Estimated by a model fitted to DFT

* RuAl (111)/FeCo (110) stack: ML-r2SCAN+rVV10 work of separation 4.15 J m-2
* Xe (110)/ScTaO4 (110) stack: ML-r2SCAN+rVV10 work of separation 0.19 J m-2
* LaCd (100)/Hf3Te2 (001) stack: ML-r2SCAN+rVV10 work of separation 1.3 J m-2
* V2C (010)/RbPrSe2 (0001) stack: ML-r2SCAN+rVV10 (remark: this method failed a lab check: work of separation) work of separation 0.48 J m-2
* SiTe2 (0001)/KCl (100) stack: ML-r2SCAN+rVV10 (remark: this method failed a lab check: work of separation) work of separation 0.18 J m-2
* P21/m MoTe2(001) on Pnma SnS(100): ML-r2SCAN+rVV10 (remark: this method failed a lab check: work of separation) work of separation 0.35 J m-2
* Pd (111)–MgCO3 (10−14) interface: ML-r2SCAN+rVV10 (remark: this method failed a lab check: a work of adhesion's change between two substrates) work of separation 0.66 J m-2
* NiSb2 (010)/rhombohedral Al2O3 (11-23) stack: ML-r2SCAN+rVV10 (remark: this method failed a lab check: work of separation) work of separation 0.77 J m-2
* NbIr (100)/AgGaS2 (101) stack: ML-r2SCAN+rVV10 (remark: this method failed a lab check: work of separation) work of separation 2.61 J m-2
* ZrSiSe (001)/LaOF (101) stack: ML-r2SCAN+rVV10 (remark: this method failed a lab check: work of separation) work of separation 0.45 J m-2
* Re (0001)/Mo (110) stack: ML-r2SCAN+rVV10 work of separation 5.62 J m-2
* TiGa3 (112)/In2O3 (100) stack: ML-r2SCAN+rVV10 (remark: this method failed a lab check: work of separation) work of separation 1.99 J m-2
* MgCN2 (01-12)/SiO2 (001) [I-42d] stack: ML-r2SCAN+rVV10 work of separation 1.19 J m-2
* Fm-3m CaF2(110) on P-4m2 Si3Ge(112) [diamond structure (110)]: ML-r2SCAN+rVV10 work of separation 1.01 J m-2
* Ti2C (100)/GaSb (100) stack: ML-r2SCAN+rVV10 (remark: this method failed a lab check: work of separation) work of separation 2.15 J m-2
* RbTmS2 (10-11)/NaF (100) stack: ML-r2SCAN+rVV10 work of separation 0.23 J m-2
* R-3m RbTmO2(0001) on Fd-3m MgAl2O4(111): ML-r2SCAN+rVV10 work of separation 1.16 J m-2
* Cd (0001)/Ni2Si (100) stack: ML-r2SCAN+rVV10 work of separation 2.26 J m-2
* YB2 (10-11)/LiC (011) stack: ML-r2SCAN+rVV10 (remark: this method failed a lab check: work of separation) work of separation 1.01 J m-2
* CoGa (110)/NiGe (101) stack: ML-r2SCAN+rVV10 work of separation 2.85 J m-2
* Pm-3m RuAl(110) on P4/mmm SrNb4O6(001): ML-r2SCAN+rVV10 work of separation 1.67 J m-2
* WC (10-10)/KrF2 (112) stack: ML-r2SCAN+rVV10 (remark: this method failed a lab check: work of separation) work of separation 2.06 J m-2
* Be (0001)–Ti-terminated Ti3AlC2 (0001) interface: ML-r2SCAN+rVV10 (remark: this method has passed no lab check, and failed one on pairs that react) work of separation 4.28 J m-2
* RuAl2 (001)/TeO2 (100) stack: ML-r2SCAN+rVV10 work of separation 1.89 J m-2
* TmOI (001)/MgCN2 (11-20) stack: ML-r2SCAN+rVV10 work of separation 0.25 J m-2
* Mo5Si3 (101)/TiAl3 (112) stack: ML-r2SCAN+rVV10 work of separation 3.84 J m-2
* P-6m2 ZrTe(10-11) on Pm-3m LaMg(111): ML-r2SCAN+rVV10 work of separation 1.86 J m-2
* Rh (111)/KSmS2 (0001) stack: ML-r2SCAN+rVV10 (remark: this method failed a lab check: work of separation) work of separation 0.42 J m-2
* YPt3 (110)/LiI (100) stack: ML-r2SCAN+rVV10 (remark: this method failed a lab check: work of separation) work of separation 1.14 J m-2
* Ga (010)–layered boron nitride-structured BN (0001) interface: ML-r2SCAN+rVV10 (remark: this method failed its lab check) work of separation 0.29 J m-2
* Ti2AlC (0001)/NaYS2 (10-14) stack: ML-r2SCAN+rVV10 (remark: this method failed a lab check: work of separation) work of separation 1.64 J m-2
* P63/mmc Sr(10-10) on P-3m1 SrMg2Bi2(10-11): ML-r2SCAN+rVV10 (remark: this method failed a lab check: work of separation) work of separation 0.71 J m-2